Estimates, from a fitted model

Columns: ML-estimated band gap [electron volts]; ML-estimated relative permittivity
Cs2MgGeS4: 3.60 7.3
Al0.13Sb0.1Zn0.9Te0.87: 1.92 10.9
Pnn2 Ca10Ge3H4S18: 3.16 11.5
indium copper thallium telluride In4Cu1.4Tl0.6Te7: 0.84 14.1
rubidium titanium europium oxide RbTi2EuO6: 2.81 80
barium tantalum sulfide Ba3Ta2S9: 1.97 25.2
intermetallic CsGa0.2Au0.8: 1.59 9.6
LiMgP0.81V0.19O4: 3.91 7.6
Ca3Er1.7Tm0.3P4S16: 2.94 10.8
lutetium dysprosium vanadium oxide Lu0.6Dy0.4VO4 (I41/amd, #141): 3.64 10.8
KCuSnS0.06Se2.94: 1.18 12.2
lead molybdenum ruthenium oxide PbMo0.82Ru0.18O4: 2.41 27.2
lithium cadmium chloride Li2CdCl4: 5.64 7.8
Ba2Pr2NiTe2O12: 3.01 16.2
beryllium cadmium telluride BeCd4Te5: 1.91 10.3
LiZnAsS4: 2.60 8.5